crystal, space group, theory, result
Ga1 O8 V2 Y1, I-4m2, ML-r2SCAN, high-frequency dielectric constant ε∞ 4.35
Ca5 Na3 Nb1 O15 Sc4, Pmn21, ML-r2SCAN, high-frequency dielectric constant ε∞ 3.78
lanthanum orthotellurate, P321, ML-r2SCAN, r2SCAN-calculated ε_inf 3.82
B10 Cs2 K2 O17, C2/c, ML-HSE06, high-frequency dielectric constant ε∞ 2.33
Cu1 O4 Sr3, Pm-3m, ML-HSE06, high-frequency dielectric constant ε∞ 4.17
Br14 Ga3 In6 K3 Te8, Pnma, ML-HSE06, high-frequency dielectric constant ε∞ 4.52
MnSi(BO3)2, R-3, ML-r²SCAN+U and HSE06, high-frequency dielectric constant ε∞ 3.11
rhombohedral Ba2BiSbO6, -, ML-HSE06, high-frequency dielectric constant ε∞ 4.65
LaCrO2(OH)2, Pm, "ML-HSE06, on the structure from r²SCAN+U", high-frequency dielectric constant ε∞ 3.89
Ho2 Ni1 O14 Se2 Te2, P-1, ML-r²SCAN+U and HSE06, high-frequency dielectric constant ε∞ 3.41
BaAg4SnS4, P-3m1, ML-r²SCAN and HSE06, high-frequency dielectric constant ε∞ 7.84
Ba9 In6 O32 Zr4, P2/c, ML-r2SCAN, r2SCAN-calculated ε_inf 4.39